Ca0.5Pb0.5ZrO3/Ba0.5Sr0.5Zr0.75Hf0.25O3 on Ca0.5Pb0.5ZrO3(001) by an ML model of a dielectric-dependent hybrid with spin–orbit coupling (remark: this method failed a lab check) -> hole barrier from the first layer into the second 1.49 eV
KTa0.5Nb0.5O3/Sr0.5Pb0.5Hf0.25Ti0.75O3 on NaTaO3(001) by an ML model of a dielectric-dependent hybrid with spin–orbit coupling (remark: this method failed a lab check) -> hole barrier from the first layer into the second -1.25 eV
β-Ga2O3/β-Al1.25Ga0.75O3 heterojunction, pseudomorphic on β-AlIn0.25Ga0.75O3(−201) by an ML model of a dielectric-dependent hybrid with spin–orbit coupling (remark: this method failed a lab check) -> hole barrier from the first layer into the second 0.28 eV
Ca0.5Pb0.5TiO3/KNbO3 heterojunction, pseudomorphic on LaAl0.75Sc0.25O3(001) by an ML model of a dielectric-dependent hybrid with spin–orbit coupling (remark: this method failed a lab check) -> hole barrier from the first layer into the second 1.45 eV
PbZr0.25Sn0.75O3/Ba0.5Sr0.5HfO3 on SrTiO3(001) by an ML model of a dielectric-dependent hybrid with spin–orbit coupling (remark: this method failed a lab check) -> hole barrier from the first layer into the second 0.98 eV
β-Al0.75In0.25GaO3/β-Al0.5In0.25Ga1.25O3 on β-AlGaO3(001) by an ML model of a dielectric-dependent hybrid with spin–orbit coupling (remark: this method failed a lab check) -> hole barrier from the first layer into the second -0.09 eV
KTa0.75Nb0.25O3/SrSnO3 heterojunction, pseudomorphic on LaSc0.75In0.25O3(001) by an ML model of a dielectric-dependent hybrid with spin–orbit coupling (remark: this method failed a lab check) -> hole barrier from the first layer into the second 0.58 eV
β-Al1.5In0.5O3/β-Al0.75In0.5Ga0.75O3 heterojunction, pseudomorphic on β-Al0.5In0.25Ga1.25O3(010) by an ML model of a dielectric-dependent hybrid with spin–orbit coupling (remark: this method failed a lab check) -> hole barrier from the first layer into the second -0.27 eV
BaZr0.75Ti0.25O3/LaScO3 on LaInO3(001) by an ML model of a dielectric-dependent hybrid with spin–orbit coupling (remark: this method failed a lab check) -> hole barrier from the first layer into the second -0.13 eV
Ba0.5Ca0.5HfO3/Ba0.5Ca0.5SnO3 heterojunction, pseudomorphic on GdScO3(001) by an ML model of a dielectric-dependent hybrid with spin–orbit coupling (remark: this method failed a lab check) -> hole barrier from the first layer into the second 0.33 eV
BaHf0.75Ti0.25O3/Ba0.5Sr0.5TiO3 heterojunction, pseudomorphic on NdGaO3(001) by an ML model of a dielectric-dependent hybrid with spin–orbit coupling (remark: this method failed a lab check) -> hole barrier from the first layer into the second -0.45 eV
β-Al1.5In0.5O3/β-Al0.5In0.25Ga1.25O3 heterojunction, pseudomorphic on β-Al0.25Ga1.75O3(010) by an ML model of a dielectric-dependent hybrid with spin–orbit coupling (remark: this method failed a lab check) -> hole barrier from the first layer into the second -0.33 eV